At the ML-r2SCAN meta-GGA level, Ta5Ir6Pd in Immm shows an imaginary dielectric function ε2 (interband only) at 1.25 eV of 32.7.
At the ML-r2SCAN meta-GGA level, YTiCu4 in F-43m shows a Q_LSP (−ε′/ε″) at 633 nm of 0.43.
According to ML-r2SCAN+rVV10, Ta (110) on an YB6 (111) (calcium hexaboride structure) substrate has a metal–substrate distance of 1.66 Å.
At the ML-r2SCAN meta-GGA level, Zr4Pd3Si in Pmm2 shows an imaginary dielectric function ε2 (interband only) at 1 eV of 41.2.